Rough figures, taken from calculations and perturbed at random

Within approximate HSE06, the first-neighbour pair formed by O on the N sublattice and a vacancy left by a missing N atom in BN [F-43m] (remark: O_N–v_N can rearrange into a lower defect; v_N can rearrange into a lower defect) is found to have a fixed-charge binding energy (q = +2) of -0.72 eV.

Within approximate HSE06, a complex of substitutional Mg on the In site and C occupying one P site at nearest-neighbour separation in zinc-blende InP (remark: the host may rearrange around C_P–Mg_In(+2)) is found to have a binding energy (positive if they attract) (C_P(-1) + Mg_In(-1) + 4 h⁺ → C_P–Mg_In(+2)) of 0.04 eV.

Within approximate HSE06, a single Sb atom replacing Si next to Sb at a site normally held by Si in SiGe, ordered as zinc blende (the real alloy is random) is found to have a binding energy (positive if they attract) (between neutral defects) of -0.16 eV.

C occupying one O site adjacent to the Li_i defect in monoclinic Ga2O3 was studied in approximate HSE06 (remark: the host may rearrange around C_O–Li_i(+4)), where its binding energy of the complex formed via C_O(+3) + Li_i(+1) → C_O–Li_i(+4) equals -0.84 eV.

A vacancy of In next to interstitial H in crystalline InGaZnO4, with Ga and Zn ordered in rows was studied in approximate HSE06, where its binding energy when E_F lies at the conduction band's bottom equals 2.28 eV.

Within approximate HSE06, Al on Si's site next to C on N's site in beta-Si3N4 [P63/m] is found to have a complex binding energy, Al_Si(0) + C_N(+1) → Al_Si–C_N(+1) of -0.16 eV.

An Y_Al substitution paired with an O atom at an interstitial site in α-Al2O3 was studied in approximate HSE06, where its energy of the +1/0 transition above the valence band top equals 1.09 eV.

Ta substituting for Hf paired with a H atom at an interstitial site in Hf0.5Zr0.5O2 in hafnia's polar orthorhombic form, with Hf and Zr in alternate (001) planes was studied in approximate HSE06, where its fixed-charge binding energy for Ta_Hf(+1) + H_i(+1) → Ta_Hf–H_i(+2) equals 0.22 eV.